Learned estimates of DFT results:

ML-r2SCAN+D3 run on a-GeAsSeS (atomic ratio Ge:As:Se:S = 23:48:7:22) (remark: a learned potential made the glass) finished: predicted electronic gap not counting tail states = 1.43 eV
ML-r2SCAN+rVV10 run on a-Ta17.8Al8.3Ge5.7O68.3 (remark: a learned potential made the glass) finished: ρ = 6.09 g cm⁻³
ML-r2SCAN run on a-SiO2/(Ta,Ba)Ox/a-HfO2 (Ta:Ba = 75:25 in the interlayer) (remark: a learned potential made the glass; this method failed a lab check; the HfO2 is largely crystalline) finished: threshold voltage shift ΔVth = -0.550 V
an ML model of a dielectric-dependent hybrid + spin-orbit coupling run on La0.5Bi0.5Ga0.75Sc0.25O3–BiIn0.25Sc0.75O3 heterointerface grown on SrSn0.5Ti0.5O3(001) (remark: this method failed a lab check) finished: VBO (La0.5Bi0.5Ga0.75Sc0.25O3 relative to BiSc0.75In0.25O3) = -0.30 eV
ML-r2SCAN with HSE06 band edges run on interface between WB2 and 4H-SiC(0001) (remark: this method failed a lab check) finished: Schottky barrier to the conduction band = 0.98 eV
ML-r2SCAN+rVV10 run on AuGeP (R3m), (11-20) surface finished: E_vac − E_VBM = 5.61 eV
ML-r2SCANh run on Ca4Hf3TiO12 (I4mm) finished: low-frequency dielectric constant = 45.3
ML-RPBE run on Sc2Pd9Te (P4/mmm), (100) surface finished: adsorption energy of CO calculated with the RPBE functional = -1.49 eV
ML-r2SCAN+rVV10 with HSE06 band edges run on Te2Se (P63mc), As on Se's site, in the growth that favours it most (remark: further charges may be stable) finished: formation energy with the Fermi level at midgap = 0.72 eV
ML-r2SCAN run on Ti9Cu2Ni2Bi3H5 (R3m) finished: ΔEf = -0.36 eV atom⁻¹
ML-r2SCAN+rVV10 with HSE06 band edges run on 1L-WS2 supported on Mg(10-10) (remark: this method failed a lab check) finished: Schottky barrier to the conduction band = 0.39 eV
ML-r2SCAN+rVV10, quasi-harmonic to first order run on Ba4DyTe5 (I4/mmm) finished: average linear CTE at room temperature (r2SCAN) = 13.4 ppm/°C
ML-r2SCAN run on KNiPu2S4 (Cmcm) finished: predicted band-gap energy = 0.00 eV
ML-r2SCAN run on MgZr3O (Cmcm) finished: unscreened plasma frequency = 2.93 eV
ML-r2SCAN with hybrid band edges run on Al0.8Sc0.2O0.91N0.39/InGaP2 (remark: a learned potential made the glass; this method failed a lab check) finished: CBO (Al0.8Sc0.2O0.91N0.39 relative to InGaP2) = 1.88 eV
ML-r2SCAN run on La4RuIr2 (C2/m) finished: unscreened plasma frequency = 2.91 eV